Neural-network predictions for known or invented materials (not calculations).

[ML-HSE] NaSeH (0001) in R3m, rhombohedral, from the bulk band edges: ionization potential = 4.82 eV
[ML-r²SCAN] Nb7Ag17Ga4Al4 in I4/mmm, tetragonal: shear modulus = 44.9 GPa
[ML-HSE06 with spin–orbit coupling] In0.1875Al0.8125As0.0625P0.9375/In0.125Ga0.875As0.375P0.625 on In0.1875Al0.8125As0.0625P0.9375(001) (remark: this method failed a lab check): electron barrier from the first layer into the second = 0.40 eV
[ML-r²SCAN+rVV10] KTePt2Se2 in P-6, hexagonal: mean electron effective mass = 0.44 electron masses